A fitted model's guesses for materials that may not exist (not simulated directly):

ML-r2SCAN+rVV10 run on BaCa₃Pu₄O₁₂ (space group R3m, #160) finished: crystal density = 7.4 g/cc
ML-r²SCAN run on Cs2GaPt3Ge4 (space group I212121) finished: cohesive energy = 4.1 eV atom⁻¹
ML-r2SCAN+U run on VSiSnTeO₄ (space group P2/c, #13) finished: θ_Debye = 341 K
ML-r²SCAN run on Nb₆PNi (space group I4/mmm, #139) finished: hydrostatic bulk modulus = 191 GPa
ML-r²SCAN run on La₈Zn₂In (space group C2/m, #12) finished: net magnetic moment μ = 0.01 μ_B/atom
ML-r²SCAN run on K₄BaU₃O₁₂ (space group Im-3m, #229) finished: conduction-band density-of-states effective mass = 27 m_e
ML-r²SCAN run on TaMn₁₆Sn₇Pt₇ (space group Pmc2₁, #26) finished: cohesive energy = 4.3 eV atom⁻¹
ML-r2SCAN+rVV10 run on Ba₃Sr₉C₄S₄ (space group Pc, #7) finished: θ_Debye = 232 K